Estimates for ideal, clean interfaces

When the tetragonal Co₂B(110)/monoclinic Pt₆Si₅(001) interface is calculated with estimated r2SCAN+rVV10, the work of separation is 4.73 J/m².

We ran estimated r2SCAN+rVV10 on the hexagonal Tc(101̄1)/tetragonal TaAs(101) interface and found that its work of separation is 4.49 J/m².

When the cubic Mg₂Sn(110)/cubic BAs(110) interface is calculated with estimated r2SCAN+rVV10, the work of separation is 1.19 J/m².

When the cubic HfB₁₂(111)/monoclinic NbSb₂(001) interface is calculated with estimated r2SCAN+rVV10, the work of separation is 4.1 J/m².